Estimates for ideal, clean interfaces

CuPd(110) bonded to TaN(10−10) (tungsten carbide structure) was studied in ML-r²SCAN+rVV10 (remark: this method has passed no lab check, and failed one on pairs that react), where its work of separation equals 2.13 J/m².
AgMg(110) on Ti5Si3(10−10) (Mn5Si3 structure) was studied in ML-r²SCAN+rVV10 (remark: this method has passed no lab check, and failed one on pairs that react), where its work of separation equals 2.21 J/m².
orthorhombic Rh2S3(010) on a ferroelectric orthorhombic HfO2(110) substrate was studied in ML-r²SCAN+rVV10, where its work of separation equals 1.23 J/m².
Within ML-r²SCAN+rVV10, P4/mcc NbTe4(111) on Fddd TiSi2(001) is found to have a work of separation of 1.47 J/m².
Be(0001) bonded to Al-terminated LiAlO2(101) (γ-LiAlO2 structure) was studied in ML-r²SCAN+rVV10 (remark: this method failed a lab check: a work of adhesion's change between two substrates), where its work of separation equals 1.12 J/m².
Within ML-r²SCAN+rVV10, α-V3S(101) on a tetragonal InGaAs2(100) [zincblende (110)] substrate (remark: this method failed a lab check: work of separation) is found to have a work of separation of 2.25 J/m².
Within ML-r²SCAN+rVV10, rhombohedral Sb(0001) on an orthorhombic YCuS2(001) substrate (remark: this method failed a lab check: work of separation) is found to have a work of separation of 0.36 J/m².
Within ML-r²SCAN+rVV10, orthorhombic InI(001) on an orthorhombic KAuO2(011) substrate is found to have a work of separation of 0.42 J/m².
Within ML-r²SCAN+rVV10, cubic MgAl2O4(100) on a tetragonal CaHI(001) substrate is found to have a work of separation of 0.4 J/m².
P6/mmm ZrB2(11-20) on P6/mmm LaCu2(0001) was studied in ML-r²SCAN+rVV10, where its work of separation equals 3.28 J/m².
tetragonal Nb5Ge3(110) on a cubic CoAl(110) substrate was studied in ML-r²SCAN+rVV10, where its work of separation equals 3.74 J/m².
Within ML-r²SCAN+rVV10, cubic TaC(100) on a hexagonal BeO(11-20) substrate (remark: this method failed a lab check: work of separation) is found to have a work of separation of 2.32 J/m².
TiSi2(010) (Cmcm) on an orthorhombic Ba2ZnBi2(010) substrate was studied in ML-r²SCAN+rVV10 (remark: this method failed a lab check: work of separation), where its work of separation equals 1.1 J/m².
Within ML-r²SCAN+rVV10, Pm-3m TbZn(100) on I-42d CaGeN2(001) (remark: this method failed a lab check: work of separation) is found to have a work of separation of 2.81 J/m².
Within ML-r²SCAN+rVV10, rhombohedral AgScO2(01-12) on a cubic FeSi(100) substrate is found to have a work of separation of 1.94 J/m².
Cu(001) bonded to Sr-terminated SrSnO3(010) (orthorhombic perovskite structure) was studied in ML-r²SCAN+rVV10 (remark: this method failed a lab check: a work of adhesion's change between two substrates), where its work of separation equals 1.08 J/m².
Within ML-r²SCAN+rVV10, cubic LaNi2(100) on a tetragonal Ba3SiO5(001) substrate (remark: this method failed a lab check: work of separation) is found to have a work of separation of 1.5 J/m².
cubic ScPd3(111) on an orthorhombic AlInN2(010) [wurtzite (10-10)] substrate was studied in ML-r²SCAN+rVV10 (remark: this method failed a lab check: work of separation), where its work of separation equals 2.52 J/m².
Within ML-r²SCAN+rVV10, tetragonal Ta2B(001) on a cubic LaPt2(100) substrate is found to have a work of separation of 3.8 J/m².
P3121 IrGe4(10-11) on I41md NbP(101) was studied in ML-r²SCAN+rVV10, where its work of separation equals 2.66 J/m².
Within ML-r²SCAN+rVV10, V(110) on TaN-ended Ta2N(−12−11) (ε-Fe2N structure) (remark: this method has passed no lab check, and failed one on pairs that react) is found to have a work of separation of 4.65 J/m².
Within ML-r²SCAN+rVV10, pyrochlore Gd2Sn2O7(110) on a hexagonal NaO(10-10) substrate is found to have a work of separation of 1.28 J/m².
Within ML-r²SCAN+rVV10, P63/mcm Nb5N6(0001) on Pm-3m HfRu(111) is found to have a work of separation of 3.53 J/m².
Within ML-r²SCAN+rVV10, cubic ScSb(100) on a bcc Cr(100) substrate is found to have a work of separation of 2.53 J/m².
tetragonal NbAs(001) on a tetragonal Ca2ZnN2(110) substrate was studied in ML-r²SCAN+rVV10 (remark: this method failed a lab check: work of separation), where its work of separation equals 3 J/m².
Sr(001) bonded to Ta-terminated TaB2(0001) (aluminium diboride structure) was studied in ML-r²SCAN+rVV10 (remark: this method has passed no lab check, and failed one on pairs that react), where its work of separation equals 1.75 J/m².
Within ML-r²SCAN+rVV10, Pm-3m ZrRh3(111) on I4/mcm Mo5Si3(101) is found to have a work of separation of 4.75 J/m².
Fd-3m LaRh2(111) on R-3c TeO3(01-12) was studied in ML-r²SCAN+rVV10 (remark: this method failed a lab check: work of separation), where its work of separation equals 4.39 J/m².
Within ML-r²SCAN+rVV10, Tl(0001) on Li3PO4(110) (lithiophosphate structure) (remark: this method failed a lab check: a work of adhesion's change between two substrates) is found to have a work of separation of 0.34 J/m².
tetragonal Pd4S(110) on a hexagonal WC(10-11) substrate was studied in ML-r²SCAN+rVV10, where its work of separation equals 4.33 J/m².
Within ML-r²SCAN+rVV10, Ni(001) bonded to TiSi(001) (FeB structure) (remark: this method has passed no lab check, and failed one on pairs that react) is found to have a work of separation of 4.15 J/m².
Within ML-r²SCAN+rVV10, body-centered cubic Mo(100) on a trigonal BaMg2P2(10-11) substrate (remark: this method failed a lab check: work of separation) is found to have a work of separation of 1.65 J/m².